Formula & Symmetry & Case & Theory & Remark & Result \\
\hline
TaB (111)/Rh (001) interface & - & - & ML-r2SCAN+rVV10 & this method failed a lab check & work of separation 5.53 J/m^2 \\
ZnCuSb4O12 & C2 & at 300 K & ML-r²SCAN & - & lattice thermal conductivity κ$_l$ in the absence of isotopic disorder 8.6 W/mK \\
film of RbTmS$_2$ (10-14) [R-3m] on Sr$_3$GeO (100) [Pnma] & - & - & ML-r2SCAN+rVV10 & this method failed a lab check & work of separation 0.65 J/m^2 \\
Cs$_2$RbGe$_2$Br$_7$(20-1) slab & C2/m, No. 12 & from the bulk band edges & ML-r2SCAN+rVV10 & - & IP 4.64 eV \\
LaGdSc$_2$O$_6$(001) slab & Pmc2$_1$, No. 26 & - & ML-r²SCAN & - & surface energy γ 1.34 J/m^2 \\
interface of In$_{0.9375}$Al$_{0.0625}$As$_{0.9375}$Sb$_{0.0625}$ with Ge grown on ZnTe(001) & - & - & ML-HSE06 with spin–orbit coupling & this method failed a lab check & barrier height for electrons going from In$_{0.9375}$Al$_{0.0625}$As$_{0.9375}$Sb$_{0.0625}$ to Ge 0.07 eV \\
Al$_5$Si$_5$W$_{18}$ & I4/mcm, No. 140 & - & ML-r²SCAN & - & electrical resistivity at 300 K 41.3 μΩ-cm \\
interface of Sr$_{0.5}$Pb$_{0.5}$Zr$_{0.75}$Hf$_{0.25}$O$_3$ with PbSnO$_3$ grown on SrHf$_{0.5}$Sn$_{0.5}$O$_3$(001) & - & - & an ML model of a dielectric-dependent hybrid with spin–orbit coupling & this method failed a lab check & barrier height for holes going from Sr$_{0.5}$Pb$_{0.5}$Zr$_{0.75}$Hf$_{0.25}$O$_3$ to PbSnO$_3$ 0.30 eV \\
LiAgF$_5$ & P2$_1$2$_1$2$_1$, No. 19 & temperature: 300 & ML-r²SCAN & - & average lattice thermal conductivity κ$_L$ at room temperature without isotope scattering (Boltzmann transport equation, r2SCAN) 1.57 W/mK \\
SbOF & Pnma, No. 62 & H$_{\mathrm{O}}$, under the most favorable growth conditions for the defect & ML-r2SCAN+rVV10 with HSE06 band edges & further charges may be stable & formation energy with the Fermi level at midgap 1.37 eV \\
P4/mmm NbRu(101) on F-43m CdSe(110), fit 2 & - & - & ML-r2SCAN+rVV10 & this method failed a lab check & work of separation 1.89 J/m^2 \\
ScSi deposited on F-terminated diamond (110) & - & - & ML-r2SCAN with HSE06 band edges & this method failed a lab check & electron injection barrier 0.82 eV \\
K deposited on BP (110) & - & - & ML-r²SCAN & - & energy per unit interface area 0.93 J/m^2 \\
Er5Ga3 on GaP(110) & - & - & ML-r2SCAN with HSE06 band edges & this method failed a lab check; 4f levels left out & electron injection barrier 1.01 eV \\
Zn$_4$Fe$_4$Co$_8$Sn$_5$C$_3$ & R3c, No. 161 & - & ML-r²SCAN & - & compression modulus 134 GPa \\
film of Lu$_3$Ba on Al$_2$O$_3$, with 7 O/nm² at the interface & - & - & ML-r²SCAN & a learned potential made the glass & unrelaxed work of adhesion 2.80 J/m^2 \\